Calculated results with some random noise added

At the approximate HSE06 hybrid DFT level, Hf migration by the interstitial mechanism in InGaAs2 [P-4m2] (ordered zinc-blende, charge +2) shows an E_mig within the (0 0 1) plane of 1.05 eV.
At the approximate HSE06 hybrid DFT level, B on Al's site next to Zr on Al's site in wurtzite AlN [P63mc] shows an ε(2+/+) − E_v of 0.51 eV.
At the approximate HSE06 hybrid DFT level, the N-O pair (N_{C}–O_{C}) in C [Fd-3m] shows an E_bind for E_F at the CBM (positive if bound) of 3.36 eV.
At the approximate HSE06 hybrid DFT level, the Ga-N pair (Ga_{Hf}–N_{O}) in ordered Hf0.5Zr0.5O2 [Pc] (an ordered alloy) (remark: Ga_Hf–N_O(+4) has rearranged away from the named sites) shows an ε(4+/3+) − E_v of 1.14 eV.
At the approximate HSE06 hybrid DFT level, the Sn-vacancy pair (Sn_{Ga}–V_{O}) in β-Ga2O3 [C2/m] (remark: Sn_Ga–v_O(+3) has rearranged away from the named sites) shows an ε(3+/+) − E_v of 2.19 eV.
At the approximate HSE06 hybrid DFT level, Al on Ti's site next to Na on Sr's site in tetragonal SrTiO3 [I4/mcm] (remark: sensitive to the host's soft mode; the perfect host can distort, which the reference lacks) shows an E_bind for Al_{Ti}⁻ + Na_{Sr}⁻ ⇌ (Al_{Ti}–Na_{Sr})²⁻ (positive if bound) of -0.11 eV.
At the approximate r2SCAN meta-GGA level, Ar hopping between interstitial positions in zinc-blende BN [F-43m] (q=0) shows a 3D migration energy barrier E_m of 1.51 eV.
At the approximate HSE06 hybrid DFT level, the C-Y pair (C_{O}–Y_{Hf}) in baddeleyite-type HfO2 shows an E_bind for C_{O}³⁺ + Y_{Hf}⁻ ⇌ (C_{O}–Y_{Hf})²⁺ (positive if bound) of 1.6 eV.
According to approximate HSE06 hybrid DFT, the S-Sn pair (S_{Ge}–Sn_{Ge}) in Ge has an E_bind for S_{Ge}⁰ + Sn_{Ge}⁰ ⇌ (S_{Ge}–Sn_{Ge})⁰ (positive if bound) of 0.16 eV.
According to approximate HSE06 hybrid DFT, an oxygen–silicon divacancy (V_{O}–V_{Si}) in HfSiO4 [I41/amd] (remark: v_O–v_Si(+2) can rearrange into a lower defect; the host may rearrange around v_O–v_Si(+2); the host may rearrange around v_O–v_Si(+1); v_O–v_Si can rearrange into a lower defect) has an ε(2+/+) − E_v of 0.79 eV.
According to approximate r2SCAN meta-GGA, diffusion of the Au_{Ta}-V_{Ta} complex in rock-salt TaC [Fm-3m] has a 3D migration energy barrier E_m of 4.04 eV.
At the approximate HSE06 hybrid DFT level, the N-S pair (N_{Si}–S_{Si}) in Si shows an E_bind for E_F at the CBM (positive if bound) of 2.4 eV.